A fitted model's guesses for possibly hypothetical materials (not calculations)

orthorhombic NaCdAuS2 [Pcca] by ML-HSE06 -> estimated band gap 2.81 eV
trigonal Sr2Pr2TeS4 [P-3m1] by ML-HSE06+D3 (remark: 4f levels left out) -> estimated band gap 1.65 eV
tetragonal PbCdBe(SeO4)F4 [I-4m2] by ML-HSE06 -> estimated band gap 5.51 eV
rhombohedral Li4ThBi2Te [R-3m] by ML-HSE06 -> estimated band gap 0.86 eV
monoclinic La2Mg3TaO8 [C2/m] by ML-GW (G0W0 from r2SCAN) -> estimated band gap 1.53 eV
rhombohedral MgBi2Te4 [R-3m] by ML-HSEsol -> estimated band gap 1.00 eV
rhombohedral Na4SrGe2O8 [R3] by ML-G0W0 from HSE06 with spin-orbit coupling -> estimated band gap 6.72 eV
Ge3Se2I2 [R-3m] by ML-HSE06 -> estimated band gap 1.14 eV
orthorhombic Y3InSe6 [Cmc2_1] by ML-DD-r2SCANH with spin-orbit coupling -> estimated band gap 2.55 eV
monoclinic HfNi3P17 [P2/m] by ML-HSE06 -> estimated band gap 0.00 eV
triclinic Mn3Ge5 [P-1] by ML-HSE06 -> estimated band gap 0.00 eV
rhombohedral Sn6Ir4O3Se3 [R-3] by ML-HSE06 -> estimated band gap 1.26 eV
orthorhombic BaAu2VSe4 [I222] by ML-HSE06 -> estimated band gap 0.31 eV
trigonal SrAlTeCl [P3m1] by ML-HSE06 -> estimated band gap 1.80 eV
triclinic Cs2K3PaBeSn2S8 [P-1] by ML-DD-r2SCANH with spin-orbit coupling -> estimated band gap 3.17 eV
TaO(YO3) [Imma] by ML-HSE06 -> estimated band gap 4.96 eV
In2FeCoCu4S8 [R-3m] by ML-HSE06 -> estimated band gap 0.57 eV
trigonal KVSbCl6 [P312] by ML-HSE06 -> estimated band gap 3.18 eV
orthorhombic ordered RaSrGdTa0.5Nb0.5O6 [P2_12_12_1] by ML-HSE06 -> estimated band gap 4.56 eV
CsLiMgH4 [Cm] by ML-HSE06 -> estimated band gap 4.23 eV
Sc3InSe6 [P21/m] by ML-HSE06 -> estimated band gap 1.32 eV
Pb3Zn2Si4O14 [C2/c] by ML-HSE06 -> estimated band gap 3.71 eV
SrAg2TiF8 [P2/m] by ML-HSE06 -> estimated band gap 3.41 eV
rhombohedral Mg2Mn2Nb5FeO18 [R3] by ML-HSE06 -> estimated band gap 3.04 eV
rhombohedral Zn3Ga2O6 [R3m] by ML-HSE06 -> estimated band gap 2.77 eV
rhombohedral Ni3WO6 [R3] by ML-G0W0 with spin-orbit coupling -> estimated band gap 3.00 eV
monoclinic Na4RuIrO6 [C2] by ML-HSE06 -> estimated band gap 1.26 eV
RbSbClF3 [Pbca] by ML-HSE06 -> estimated band gap 5.61 eV
Ag2Pb6W4O19 [P-1] by ML-HSE06 -> estimated band gap 3.38 eV
orthorhombic ZnCr2O(VO4)2 [Pnma] by ML-HSE06 -> estimated band gap 3.24 eV
tetragonal Ba2Li2SeSF2 [P4mm] by ML-HSE06 -> estimated band gap 3.89 eV
monoclinic sodium triniobate [P2_1/m] by ML-DD-r2SCANH with spin-orbit coupling -> estimated band gap 5.36 eV